We used a machine-learned model to estimate what the named method would give for every value below; these are not calculations or measurements. Some random noise has been added.

Within the ML-estimated HSE06 hybrid DFT approximation, the binding energy (positive = bound) for neutral pair from neutral constituents for a defect pair of substitutional Br on the O site and substitutional Re on the Zr site (BrO–ReZr) in ordered Hf0.5Zr0.5O2 (Pc, ordered alloy phase) takes the value about 3.7 eV.
Going by ML-estimated r2SCAN meta-GGA, the work of separation (relaxed separated slabs minus the joined interface, per unit area, with the impurity on its preferred side) for an overlayer of Pd(001) on fluorite-structured CdF₂(111) with hydrogen at 0.27 monolayer coverage at the buried interface (remark: not checked against measurements) should be 0.5 J/m^2.
For Cl replacing N next to an Au interstitial defect (Cl_N–Au_i) in wurtzite AlN, the binding energy (positive if they attract) (between neutral defects) expected from ML-estimated HSE06 hybrid DFT is about 1.82 eV.
For the relaxed work of separation (impurity left on the energetically preferred surface) for BaO-terminated cubic perovskite-structured BaSnO₃(001) coated with Ir(111), with 0.12 ML of carbon at the boundary (remark: this method failed a lab check: a work of adhesion's change between two substrates), the ML-estimated r2SCAN+rVV10 value is 1.4 J/m^2.
Evaluating the segregation energy (dopant energy at the best interface site minus that inside the semiconductor) for molybdenum at an interstitial site in the interfacial region of Gd₃Si₅/Ge(001) (remark: an idealized interface) with ML-estimated r2SCAN meta-GGA gives about -3.48 eV.
With exchange and correlation described by ML-estimated r2SCAN meta-GGA, the interfacial segregation energy for the Ti (hcp)/Si(001) heterointerface hosting substitutional germanium on the Si site (remark: an idealized interface) is about -0.4 eV.
Here the E_bind for neutral pair from neutral constituents (energy cost of separating the pair) for a vacancy of Sc next to Mn on Sc's site in cubic Sc2O3 (Ia-3) is given by ML-estimated HSE06 hybrid DFT as 1.6 eV.
The short answer is that the ML-estimated r2SCAN meta-GGA film-substrate work of separation (including relaxation, with the impurity remaining on the surface where it is more stable) for the Ta(110)/HfO₂(110) (polar orthorhombic hafnia type) junction incorporating an amount of silicon equivalent to 0.22 ML (remark: not checked against measurements) is 1.4 J/m^2.
ML-estimated r2SCAN+rVV10 interfacial work of separation (both surfaces relaxed, impurity retained by the one that binds it more strongly) for Cu(001) on sinoite-structured Si₂N₂O(010) with sulfur at a dose of 1.0e15 cm^-2 trapped beneath the film (remark: this method failed its lab check): 0.7 J/m^2.
With exchange and correlation described by ML-estimated r2SCAN meta-GGA, the segregation energy per dopant atom for an interface between Mo₂B (relaxed from COD 1511240) and Si(001) containing boron at an interstitial site (remark: an idealized interface) is -3.3 eV.
